Estimated by a model fitted to DFT

formula	method	remark	ideal work of separation [J m⁻²]
film of CsS(101) on SiO2(100) (I-42d)	ML-predicted r²SCAN+rVV10	-	0.8
film of ErMg(110) on LaTaO4(001)	ML-predicted r²SCAN+rVV10	this method failed a lab check: work of separation	1.7
film of HoTl(110) on Mo(100)	ML-predicted r²SCAN+rVV10	-	3.5
film of Sc5Ge3(10-10) on LaInO3(100)	ML-predicted r²SCAN+rVV10	this method failed a lab check: work of separation	3.3
film of Y2BiO2(101) on VRh3(110)	ML-predicted r²SCAN+rVV10	-	2.3
film of Al6Ge5(10-11) on CaNb2O4(010)	ML-predicted r²SCAN+rVV10	-	1.2
film of Er(10-10) on Gd3GaO6(110)	ML-predicted r²SCAN+rVV10	this method failed a lab check: work of separation	2.6
I41/amd Sn(101) on P63/mcm Y5Ge3(10-10)	ML-predicted r²SCAN+rVV10	-	2.2